Estimates from a network trained on simulations for known or invented materials

ML-r2SCAN run on ZrMnCo2Ir2Ga2 in P-4m2 finished: E_f = -0.54 eV per atom
ML-HSE06 + spin-orbit coupling run on In₀.₂₅Ga₀.₇₅As/GaAs₀.₆₈₇₅P₀.₃₁₂₅ (substrate: AlAs₀.₉₃₇₅Sb₀.₀₆₂₅(001)) (remark: this method failed a lab check) finished: conduction band offset Ec(GaAs₀.₆₈₇₅P₀.₃₁₂₅) − Ec(In₀.₂₅Ga₀.₇₅As) = 0.39 eV
ML-r2SCAN run on orthorhombic MgCo₂SbN in Cmcm finished: E_f = -0.11 eV per atom
ML-r2SCAN run on cubic PbSn in F-43m, Pb and Sn on each other's sites, charge: 0 finished: swap energy ΔE_swap for two nearby atoms = -0.01 eV
ML-r2SCAN run on tetragonal P₂Si in P4/nmm finished: shear modulus of elasticity = 40.7 GPa
ML-r²SCAN+rVV10 with HSE06 band edges run on bismuth telluride monolayer on a cobalt disilicide (110) electrode (remark: this method failed a lab check) finished: Schottky barrier to the conduction band = -0.61 eV
ML-r2SCAN run on crystalline Zn₃IrN₄ on an amorphous zirconia substrate (remark: a learned potential made the glass; this method failed a lab check) finished: effective work function = 4.21 eV
ML-r²SCAN+rVV10 with HSE06 band edges run on germanium selenide (001) [Pnma] on a cesium auride (110) [Pm-3m] substrate finished: valence band offset Ev(GeSe) − Ev(CsAu) = -0.16 eV
ML-r2SCAN run on monoclinic Cu₃Mg₅TaN₆ in C2, neutral N-site vacancy, N-rich finished: formation enthalpy = 2.83 eV
ML-DD-RSH-CAM run on trigonal Ba₅Pt₂O₉ in P321, F substituting for O (remark: further charges may be stable) finished: acceptor level (0/1−) above Ev = 2.62 eV
ML-r2SCAN run on Ca3Zr8Si2N10 in Cmcm finished: E_f = -1.66 eV per atom
ML-r2SCAN run on TaMo2O6 in P42/mnm, (110) surface finished: surface energy per unit area = 1.19 J/m2
ML-r2SCAN run on K4Hf3Ti9Sn16 in P4mm, (001) surface finished: surface energy per unit area = 0.16 J/m2
ML-HSE06 + spin-orbit coupling run on AlSb/In0.5625Ga0.4375As on InP(110) (remark: this method failed a lab check) finished: valence band offset Ev(AlSb) − Ev(In₀.₅₆₂₅Ga₀.₄₃₇₅As) = 0.48 eV
ML-r²SCAN+U run on triclinic C₁₇H₁₈BrO₂P(021) surface in P-1, from the bulk band edges finished: ionization energy = 5.86 eV
ML-r2SCAN run on PdCu6Sn in I4mm finished: shear modulus of elasticity = 41.5 GPa